Learned estimates of DFT results (not simulated directly):

| crystal | theory | remark | valence offset (film less substrate) [eV] |
|---|---|---|---|
| Fm-3m SrO(100) on I-43m Li3NbO4(100) | ML-r2SCAN+rVV10 with HSE06 band edges | - | 1.06 |
| InGaP2(112) [P-4m2] [zincblende (110)]/SrCuAs(10-12) [P63/mmc] interface | ML-r2SCAN+rVV10 with HSE06 band edges | - | -0.97 |
| NdSe2(10-2) [P21/c]/BaAg2Se2(001) [Pnma] interface | ML-r2SCAN+rVV10 with HSE06 band edges | 4f levels left out | 0.28 |
| InGaN2(110) [Pmc21] [wurtzite (10-10)]/BaMg2As2(10-11) [P-3m1] interface | ML-r2SCAN+rVV10 with HSE06 band edges | - | -0.96 |
| C2/m Sb2AsS2(20-1) on I4/mmm XeF2(101) | ML-r2SCAN+rVV10 with HSE06 band edges | - | 3.02 |
| Xe(100) [Fm-3m]/CuInS2(110) [I-42d] interface, fit 2 | ML-r2SCAN+rVV10 with HSE06 band edges | - | -2.64 |
| Mg2SiO4(100) [Pnma]/CeO2(110) [Fm-3m] interface | ML-r2SCAN+rVV10 with HSE06 band edges | - | -0.28 |
| P-6m2 GaSe(0001) on P21/c LaVO4(001) | ML-r2SCAN+rVV10 with HSE06 band edges | - | 2.89 |